ML estimates for materials that may not exist (not first-principles results)

With ML-r²SCAN, we obtain for PtPd2Zn5 (space group No. 12) a reflectivity (650 nm) of 71.3 %.
With ML-r²SCAN, we obtain for IrPd2Sn4 (space group R-3m) a reflectivity (650 nm) of 53.9 %.
With ML-r²SCAN, we obtain for ZnCo2Ni5GeRuRh18 (space group No. 47) a reflectivity (650 nm) of 74.9 %.
With ML-r²SCAN, we obtain for CrTi2Ge2 (space group No. 127) a reflectivity (650 nm) of 50.5 %.
With ML-r²SCAN+rVV10, we obtain for MnAsSe4 (space group No. 12) a reflectivity (650 nm) of 39.3 %.
With ML-r²SCAN, we obtain for CuY4Se3 (space group No. 65) a reflectivity (650 nm) of 39.0 %.
With ML-r²SCAN, we obtain for ordered Hf1.5Zr0.5CBi (space group No. 156) a reflectivity (650 nm) of 57.6 %.
With ML-r²SCAN, we obtain for Nb2Sm2O7 (space group No. 227) a reflectivity (650 nm) of 13.2 %.
Calculations on CoUGeH2 (space group No. 194) with ML-r²SCAN yield a reflectivity (650 nm) of 49.3 %.
Calculations on Nb2V4Zn2Si7Ni3 (space group No. 7) with ML-r²SCAN yield a reflectivity (650 nm) of 52.6 %.
Calculations on Cu2NiTa6 (space group No. 189) with ML-r²SCAN yield a reflectivity (650 nm) of 59.5 %.
With ML-r²SCAN, we obtain for CuNiMg4 (space group No. 123) a reflectivity (650 nm) of 63.4 %.
With ML-r²SCAN, we obtain for AlMnPd3La (space group No. 10) a reflectivity (650 nm) of 57.8 %.
Calculations on Ga2Rh8Hf (space group No. 12) with ML-r²SCAN yield a reflectivity (650 nm) of 67.2 %.
With ML-r²SCAN, we obtain for CoIn3La4Si4 (space group No. 12) a reflectivity (650 nm) of 51.9 %.
With ML-r²SCAN, we obtain for Al3PtCa3Ge2 (space group No. 189) a reflectivity (650 nm) of 52.6 %.
Calculations on CuScBAs (space group No. 129) with ML-r²SCAN yield a reflectivity (650 nm) of 46.6 %.
With ML-r²SCAN, we obtain for Y2AuZn (space group P4/mmm) a reflectivity (650 nm) of 51.7 %.
With ML-r²SCAN, we obtain for Ti12BaC4N14 (space group No. 65) a reflectivity (650 nm) of 31.7 %.
Calculations on LaPdAgY (space group R3m) with ML-r²SCAN yield a reflectivity (650 nm) of 56.6 %.
With ML-r²SCAN, we obtain for V5Nb5Si6 (space group No. 6) a reflectivity (650 nm) of 55.9 %.
Calculations on YZr4Co5BiAs2 (space group Pm) with ML-r²SCAN yield a reflectivity (650 nm) of 51.5 %.
With ML-r²SCAN, we obtain for Zn4PdLa2Ge3 (space group No. 115) a reflectivity (650 nm) of 54.3 %.
With ML-r²SCAN, we obtain for Al6BiSb2Ir27 (space group No. 123) a reflectivity (650 nm) of 59.2 %.
With ML-r²SCAN, we obtain for PtScGe (space group No. 62) a reflectivity (650 nm) of 45.9 %.
With ML-r²SCAN, we obtain for MnIrNb2 (space group No. 47) a reflectivity (650 nm) of 60.3 %.
With ML-r²SCAN, we obtain for CuTeSe2 (space group No. 12) a reflectivity (650 nm) of 58.2 %.
Calculations on Ni4Fe2ZnAl (space group No. 123) with ML-r²SCAN yield a reflectivity (650 nm) of 57.0 %.
Calculations on CaNiSiGa2 (space group No. 119) with ML-r²SCAN yield a reflectivity (650 nm) of 43.6 %.
Calculations on Y3In9Ga4Ni4Ru3 (space group P21/m) with ML-r²SCAN yield a reflectivity (650 nm) of 53.7 %.
With ML-r²SCAN, we obtain for ZrHfAs (space group Pnma) a reflectivity (650 nm) of 51.5 %.
Calculations on Mo3Cu9CrV6Al3 (space group No. 164) with ML-r²SCAN yield a reflectivity (650 nm) of 59.6 %.